A fitted model's guesses for known or invented materials (not calculations)

ML GaS in contact with MoSi2(110) by ML-r²SCAN+rVV10 with HSE06 band edges (remark: this method failed a lab check) → Schottky barrier Φ_n 0.5 eV
La5Ir2Au (I4/mcm), La migration by the interstitial mechanism, path: the easiest by ML-r²SCAN on a learned potential's paths → migration energy ΔE_m 0.2 eV
Pb3CdI8 (P3m1), I vacancy by ML-r²SCAN+rVV10 with HSE06 band edges (remark: further charges may be stable) → donor level (0/+) above E_v 2.0 eV
Pd2HfGa (P63/mmc), (10-10) surface by ML-PBEsol → E_vac − E_F 4.4 eV
Ba3MnO4 (P1) by ML-HSE06, on the structure from r²SCAN+rVV10 → ε_∞ (HSE06) 3.9
Zn2GaSiAs4 (001) surface (I-42m) by ML-r2SCAN → E_vac − E_F 5.0 eV
amorphous Sb4Te73Se23 by ML-r²SCAN with HSE06's shift (remark: a learned potential made the glass; this method failed a lab check) → estimated Tauc optical gap 0.6 eV
BL MnI2 by ML-r²SCAN+rVV10 (remark: this method failed a lab check) → energy per unit area required to separate the layers 0.20 J m⁻²
Ge2(CN2)N2 (Aea2) by ML-GW (G0W0 from r²SCAN) → estimated energy gap 5.4 eV
amorphous aluminum zirconium oxynitride (Zr/(Al+Zr) = 0.06, N/(N+O) = 0.45) by ML-r²SCAN+rVV10 (remark: a learned potential made the glass) → density (d) 3.3 g/cm³
FeSn5 (Amm2) by ML-r2SCAN → E_form 0.2 eV/atom
Hf on top of AlN(000-1) by ML-r2SCAN → γ_int 0.3 J m⁻²
NbSeCl3 (P2/c), interstitial H by ML-DD-RSH-CAM (remark: further charges may be stable) → donor level (0/+) above E_v 1.2 eV
As2N3H (Cmc21), H vacancy by an ML model of the study of a defect (r²SCAN, against HSE06's band edges) (remark: further charges may be stable) → ΔE_f of the defect at midgap under optimal growth conditions for its formation 1.2 eV
BaAl12 (I4/mmm) by ML-r2SCAN → electron-phonon resistivity at 300 K 11 micro-ohm cm
Nb15ZnCuPd6W6 (P21/m) by ML-r2SCAN → shear modulus G 65 GPa
francium fluoride (210) surface (Fm-3m), from the bulk band edges by ML-r2SCAN → valence band maximum below the vacuum level 5.4 eV
SrCa2Cl6 (P-31m) by ML-r²SCAN+rVV10 (remark: without LO-TO splitting) → maximum zone-center phonon frequency (no LO-TO splitting) 269 cm⁻¹
amorphous zirconium magnesium oxynitride (Mg/(Zr+Mg) = 0.32, N/(N+O) = 0.1) by ML-r²SCAN with HSE06's shift (remark: a learned potential made the glass; this method failed a lab check) → estimated Tauc optical gap 4.2 eV
Ga3Zr4N7 (Pc) by ML-r2SCAN → E_form -1.3 eV/atom
Ca2CuZrSe5 (Cmc21) by ML-r²SCAN+rVV10 → ω_p 1.7 eV
pucherite (VBiO4) by ML-r2SCAN → ε_elec from r2SCAN 5.6
Fm-3m Na2S(110) on I4/mcm CsN3(101), fit 2 by ML-r²SCAN+rVV10 with HSE06 band edges → ΔE_v (Na2S relative to CsN3) 1.0 eV
ordered CdSe0.2S0.8 (Cmc21) by ML-HSE06 → optical dielectric constant 5.3